Predictions of a model fitted to DFT for materials that may not exist (not simulated directly).

ML-r²SCAN+U gives Rb2KPaO4 (P2/m) (remark: without LO-TO splitting) a highest optical phonon frequency at Γ of 585 cm^-1.
ML-r²SCAN+rVV10 with HSE06 band edges predicts that CaGa4O7(110) with a VN(100) overlayer (remark: this method failed a lab check) has an electron injection barrier of 0.72 eV.